{"compound": "Ga₀.₁₈₇₅In₀.₈₁₂₅As/In₀.₇₅Ga₀.₂₅As₀.₀₆₂₅P₀.₉₃₇₅ interface, (001) orientation, at the in-plane lattice constant of GaSb", "method": "ML-HSE06 + spin-orbit coupling", "remark": "this method failed a lab check", "conduction band lineup (In₀.₇₅Ga₀.₂₅As₀.₀₆₂₅P₀.₉₃₇₅ measured from In₀.₈₁₂₅Ga₀.₁₈₇₅As) [eV]": 0.44}
{"compound": "Al0.625Ga0.375As/AlAs0.5P0.1875Sb0.3125 on GaAs(110)", "method": "ML-HSE06 + spin-orbit coupling", "remark": "this method failed a lab check", "conduction band lineup (AlAs₀.₅P₀.₁₈₇₅Sb₀.₃₁₂₅ measured from Al₀.₆₂₅Ga₀.₃₇₅As) [eV]": -0.37}
{"compound": "Cd₀.₉₃₇₅Mg₀.₀₆₂₅S₀.₁₂₅Te₀.₈₇₅/Mg₀.₈₇₅Cd₀.₁₂₅Te interface, (001) orientation, at the in-plane lattice constant of CdS₀.₀₆₂₅Te₀.₉₃₇₅", "method": "ML-HSE06 + spin-orbit coupling", "remark": "this method failed a lab check", "conduction band lineup (Cd₀.₁₂₅Mg₀.₈₇₅Te measured from Cd₀.₉₃₇₅Mg₀.₀₆₂₅S₀.₁₂₅Te₀.₈₇₅) [eV]": 0.97}
{"compound": "In₀.₅Al₀.₃₁₂₅Ga₀.₁₈₇₅As/InP interface, (001) orientation, at the in-plane lattice constant of InAs", "method": "ML-HSE06 + spin-orbit coupling", "remark": "this method failed a lab check", "conduction band lineup (InP measured from In₀.₅Al₀.₃₁₂₅Ga₀.₁₈₇₅As) [eV]": 0.07}
{"compound": "Al₀.₉₃₇₅In₀.₀₆₂₅As/In₀.₀₆₂₅Al₀.₁₂₅Ga₀.₈₁₂₅P₀.₈₇₅Sb₀.₁₂₅ interface, (001) orientation, at the in-plane lattice constant of InP", "method": "ML-HSE06 + spin-orbit coupling", "remark": "this method failed a lab check", "conduction band lineup (In₀.₀₆₂₅Al₀.₁₂₅Ga₀.₈₁₂₅P₀.₈₇₅Sb₀.₁₂₅ measured from In₀.₀₆₂₅Al₀.₉₃₇₅As) [eV]": -0.17}
{"compound": "Si0.6875Ge0.25Sn0.0625/Si0.8125Ge0.0625Sn0.125 on Ge(110)", "method": "ML-HSE06 + spin-orbit coupling", "remark": "this method failed a lab check", "conduction band lineup (Si₀.₈₁₂₅Ge₀.₀₆₂₅Sn₀.₁₂₅ measured from Si₀.₆₈₇₅Ge₀.₂₅Sn₀.₀₆₂₅) [eV]": -0.07}
{"compound": "Ga₀.₇₅In₀.₂₅Sb/AlAs interface, (110) orientation, at the in-plane lattice constant of GaAs", "method": "ML-HSE06 + spin-orbit coupling", "remark": "this method failed a lab check", "conduction band lineup (AlAs measured from In₀.₂₅Ga₀.₇₅Sb) [eV]": 0.31}
{"compound": "GaP₀.₀₆₂₅As₀.₉₃₇₅/Ga₀.₃₇₅In₀.₆₂₅As interface, (110) orientation, at the in-plane lattice constant of InP", "method": "ML-HSE06 + spin-orbit coupling", "remark": "this method failed a lab check", "conduction band lineup (In₀.₆₂₅Ga₀.₃₇₅As measured from GaAs₀.₉₃₇₅P₀.₀₆₂₅) [eV]": -0.09}
{"compound": "Al₀.₁₂₅Ga₀.₈₇₅As₀.₆₈₇₅P₀.₃₁₂₅/GaP₀.₂₅As₀.₇₅ interface, (001) orientation, at the in-plane lattice constant of GaAs", "method": "ML-HSE06 + spin-orbit coupling", "remark": "this method failed a lab check", "conduction band lineup (GaAs₀.₇₅P₀.₂₅ measured from Al₀.₁₂₅Ga₀.₈₇₅As₀.₆₈₇₅P₀.₃₁₂₅) [eV]": -0.10}
{"compound": "InP₀.₃₇₅As₀.₆₂₅/In₀.₄₃₇₅Ga₀.₅₆₂₅As₀.₈₁₂₅P₀.₁₈₇₅ interface, (110) orientation, at the in-plane lattice constant of InP₀.₈₇₅Sb₀.₁₂₅", "method": "ML-HSE06 + spin-orbit coupling", "remark": "this method failed a lab check", "conduction band lineup (In₀.₄₃₇₅Ga₀.₅₆₂₅As₀.₈₁₂₅P₀.₁₈₇₅ measured from InAs₀.₆₂₅P₀.₃₇₅) [eV]": -0.11}
{"compound": "In₀.₁₂₅Ga₀.₈₇₅As₀.₆₈₇₅P₀.₃₁₂₅/In₀.₅₆₂₅Al₀.₄₃₇₅As₀.₃₁₂₅P₀.₆₈₇₅ interface, (110) orientation, at the in-plane lattice constant of GaAs", "method": "ML-HSE06 + spin-orbit coupling", "remark": "this method failed a lab check", "conduction band lineup (In₀.₅₆₂₅Al₀.₄₃₇₅As₀.₃₁₂₅P₀.₆₈₇₅ measured from In₀.₁₂₅Ga₀.₈₇₅As₀.₆₈₇₅P₀.₃₁₂₅) [eV]": 0.12}
{"compound": "In₀.₁₈₇₅Al₀.₀₆₂₅Ga₀.₇₅N/Ga₀.₄₃₇₅Al₀.₅₆₂₅N interface, (0001) orientation, at the in-plane lattice constant of GaN", "method": "ML-HSE06 + spin-orbit coupling", "remark": "this method failed a lab check", "conduction band lineup (Al₀.₅₆₂₅Ga₀.₄₃₇₅N measured from In₀.₁₈₇₅Al₀.₀₆₂₅Ga₀.₇₅N) [eV]": 1.12}
{"compound": "InP0.6875Sb0.3125/Al0.9375Ga0.0625As0.3125Sb0.6875 on InAs(001)", "method": "ML-HSE06 + spin-orbit coupling", "remark": "this method failed a lab check", "conduction band lineup (Al₀.₉₃₇₅Ga₀.₀₆₂₅As₀.₃₁₂₅Sb₀.₆₈₇₅ measured from InP₀.₆₈₇₅Sb₀.₃₁₂₅) [eV]": 0.79}
{"compound": "In₀.₀₆₂₅Ga₀.₉₃₇₅As₀.₈₁₂₅Sb₀.₁₈₇₅/GaSb₀.₃₇₅As₀.₆₂₅ interface, (001) orientation, at the in-plane lattice constant of InP", "method": "ML-HSE06 + spin-orbit coupling", "remark": "this method failed a lab check", "conduction band lineup (GaAs₀.₆₂₅Sb₀.₃₇₅ measured from In₀.₀₆₂₅Ga₀.₉₃₇₅As₀.₈₁₂₅Sb₀.₁₈₇₅) [eV]": 0.16}
{"compound": "AlP/Ga₀.₇₅Al₀.₂₅P interface, (001) orientation, at the in-plane lattice constant of In₀.₅₆₂₅Al₀.₄₃₇₅P", "method": "ML-HSE06 + spin-orbit coupling", "remark": "this method failed a lab check", "conduction band lineup (Al₀.₂₅Ga₀.₇₅P measured from AlP) [eV]": 0.26}
{"compound": "In0.25Ga0.75As/GaAs0.6875P0.3125 on GaAs0.1875P0.8125(110)", "method": "ML-HSE06 + spin-orbit coupling", "remark": "this method failed a lab check", "conduction band lineup (GaAs₀.₆₈₇₅P₀.₃₁₂₅ measured from In₀.₂₅Ga₀.₇₅As) [eV]": 0.42}